## Sm₂Mn₃Nb₉P₇ [P6̄, hexagonal]
ML-DFT-r2SCAN results
width of hyperbolic range: 0.000 eV

## ZrCuSiP [Cmcm, orthorhombic]
ML-DFT-r2SCAN results
width of hyperbolic range: 0.000 eV

## SrTi₄Au [Pmma, orthorhombic]
ML-DFT-r2SCAN results
width of hyperbolic range: 0.000 eV

## Ba₂Sr₃AgAl₅ [P6̄2m, hexagonal]
ML-DFT-r2SCAN results
width of hyperbolic range: 0.000 eV